Output of a DFT surrogate for possibly hypothetical materials:

formula & symmetry & system & theory & result \\
\hline
V$_8$RhSi$_2$Sb$_4$ & I-42m, tetragonal & - & ML-r2SCAN meta-GGA & resistivity times mean free path along worst axis 44.4 ×10⁻¹⁶ Ω m² \\
SrTa$_{44}$B$_{90}$ & C2/m, monoclinic & - & ML-r2SCAN meta-GGA & elastic constant (C33) 524 GPa \\
Hf2WO4(NbO4)2 & Pbcn & (100) surface, from the bulk band edges & ML-HSE06 hybrid DFT & electron affinity 4.18 eV \\
VAlB$_4$ & Immm, orthorhombic & - & ML-r2SCAN meta-GGA & permittivity at 633 nm (ε2) 17.6 \\